# ML estimates for known or invented materials (not first-principles results)

[ML-DFT (r2SCAN)] lithium bismuth oxide (LiBiO2) [R-3m]: predicted bandgap energy = 1.48 eV
[ML-DFT (r2SCAN)] Pd-Rh-Pt compound Pd8RhPt2 [P-1]: predicted bandgap energy = 0.00 eV